| crystal | symmetry | system | theory | remark | result |
|---|---|---|---|---|---|
| Ac3Mn6Sn6MoP | P-3m1 | - | ML-r2SCAN | - | volume 23 Å^3/atom |
| Ca3Pt2In4 | C2/m | - | ML-r2SCAN | - | Poisson's coefficient ν 0.31 |
| Ca2MgRh3Ag4 | P-4m2 | - | ML-r2SCAN | - | imaginary dielectric function ε2 (interband only) at 3 eV 9 |
| orthorhombic Y2AgIrAl4 | Amm2, No. 38 | - | ML-r2SCAN | - | lightness (L*) 78 |
| SrCuO2Cl | Cmcm | - | ML-r2SCAN + spin-orbit coupling | - | α (VB spin splitting) 0.000 eV Å |
| triclinic C16H24Br2O8 | P-1, No. 2 | - | ML-r2SCAN+rVV10 | - | mass density 1.8 g/cm^3 |
| Al2Zn3CuRu4 | I-42m | - | ML-r2SCAN | - | relative change in magnetic moment per unit volumetric strain, (dM/M)/(dV/V) 3.4 |
| hexagonal Tm3Lu3Al2C6 | P-6m2, No. 187 | - | ML-r2SCAN+rVV10 | - | Debye temperature (ΘD) 393 K |
| rhombohedral NiSiO3 (nickel metasilicate) | R-3, No. 148 | (0001)-oriented surface | ML-r2SCAN+U | - | estimated surface band gap 3.0 eV |
| monoclinic Bi4RuSi5O18 | Pm, No. 6 | - | ML-r2SCAN | - | crystal binding energy relative to isolated atoms 5.3 eV per atom |
| tetragonal Ta3Ti5 | P4/mmm, No. 123 | - | ML-r2SCAN | - | elastic modulus c44 57 GPa |
| Sc3CSb | Cmcm | - | ML-r2SCAN | - | imaginary dielectric function ε2 (interband only) at 1.25 eV 12 |
| monoclinic K3CrBr6 | P21/c, No. 14 | - | ML-r2SCAN+rVV10 and HSE06 | - | ΣI_IR 924 km/mol |
| trigonal Sc3V3Pt7C | P312, No. 149 | - | ML-r2SCAN | - | elastic modulus c44 75 GPa |
| tetragonal CaIr5P | P4/mmm, No. 123 | - | ML-r2SCAN | - | N(EF) 0.69 per eV per atom |
| orthorhombic Ag2SiSe3 | Cmc21, No. 36 | Ag on the Se site (Ag_Se) | ML-r2SCAN+rVV10 with HSE06 band edges | further charges may be stable | Ec − ε(0/−) 0.4 eV |